Machine-learning estimates, not calculations

- zinc-blende ZnS, scandium atom occupying a zinc site paired with substitutional silicon on the sulfur sublattice: ML-predicted HSE06 binding energy of the -1 complex 1.4 eV
- bulk hexagonal BN, As on B's site next to F on N's site: ML-HSE06 binding energy when E_F lies at the conduction band's bottom 3.47 eV
- InGaZnO4 [P2/m], 1NN complex of N at a site normally held by O with one P atom in place of a host Ga atom, an ordered alloy: ML-HSE06 association energy for N_O(+4) + P_Ga(+2) → N_O–P_Ga(+6) -1.76 eV
- rock-salt MgO, Sc on Mg's site next to Zn on Mg's site: ML-HSE06 binding energy associated with Sc_Mg(0) + Zn_Mg(0) → Sc_Mg–Zn_Mg(0) 0.47 eV